Estimated by a model fitted to DFT

- tetragonal Mo2N(100)/orthorhombic Ag5SbS4(010): estimated r²SCAN+rVV10 (remark: this method failed a lab check: work of separation) work of separation 2.28 J/m²
- orthorhombic Sr3Sn2O7(100)/tetragonal BaMoO4(001): estimated r²SCAN+rVV10 work of separation 0.85 J/m²
- Ir(001) on rock salt-structured LiCl(110): estimated r²SCAN+rVV10 (remark: this method failed a lab check: a work of adhesion's change between two substrates) work of separation 0.71 J/m²
- rhombohedral Bi2Se3(0001)/rhombohedral GaGeTe(0001): estimated r²SCAN+rVV10 work of separation 0.29 J/m²